Compound & Symmetry & Method & Remark & Result \\
\hline
1L SnS$_2$ supported on graphite & - & ML-r2SCAN+rVV10 & - & unrelaxed interfacial cleavage energy 0.3 J/m^2 \\
Pd(001) on N-ended Ta2N(11−21) (ε-Fe2N structure) & - & ML-r2SCAN+rVV10 & this method failed a lab check & W$_{sep}$ 3.2 J/m^2 \\
NaSmTe$_2$ & R$\bar{3}$m, No. 166 & ML-DFT (r2SCAN) & - & low-frequency dielectric constant 15 \\
BaZr$_2$Al$_6$Ag$_{10}$ & F$\bar{4}$3m, No. 216 & ML-DFT (r2SCAN) & - & estimated E$_{gap}$ 0.0 eV \\
SrLa$_2$AlN(001) slab & P4/mmm, No. 123 & ML-r2SCAN+rVV10 & - & electron work function 2.4 eV \\
In$_{0.25}$Ga$_{0.75}$As$_{0.625}$Sb$_{0.375}$/InP heterostructure, (001) orientation, at the in-plane lattice constant of InP & - & ML-HSE06 with spin–orbit coupling & this method failed a lab check & conduction band discontinuity ΔE$_c$ (positive if higher in the second layer) 0.0 eV \\
amorphous (Al$_2$O$_3$)$_{0.325}$(MgO)$_{0.53}$(SiO$_2$)$_{0.146}$ & - & ML-r2SCAN+rVV10 & a learned potential made the glass & gravimetric density 3.0 g/cc \\
amorphous (SiO$_2$)$_{0.684}$(La$_2$O$_3$)$_{0.266}$(MgO)$_{0.051}$ & - & ML-DFT (r2SCAN) & a learned potential made the glass & formation energy per atom -3.3 eV per atom \\
Zr2Rh2Si3 & C2/m & ML-DFT (r2SCAN) & - & elastic shear modulus 94 GPa \\
CuMg$_2$InS$_4$(010) slab & Cm, No. 8 & ML-DFT (r2SCAN) & - & surface energy 0.6 J/m^2 \\
ZrTiN & I4/mmm, No. 139 & ML-DFT (r2SCAN) & - & bulk resistivity at room temperature 25 μΩ·cm \\
1L WSSe (S side down) supported on CoSi$_2$(110) & - & ML-r2SCAN+rVV10 & - & unrelaxed interfacial cleavage energy 0.6 J/m^2 \\
VIr$_3$/InGaP$_2$(001) metal-semiconductor junction & - & ML-DFT (r2SCAN) & - & interfacial energy γ 0.8 J/m^2 \\
Ta$_{17}$TiNbFeW$_2$ & R$\bar{3}$m, No. 166 & ML-DFT (r2SCAN) & - & Drude plasma frequency 4.2 eV \\
La$_2$O$_3$(0001) (A-type sesquioxide type)–CuAu(101) interface & - & ML-r2SCAN+rVV10 with HSE06 band edges & - & E$_c$ − E$_F$ at the interface 2.7 eV \\
PtHg$_6$ & Pnma, No. 62 & ML-DFT (r2SCAN) & - & ΔE$_f$ 0.0 eV per atom \\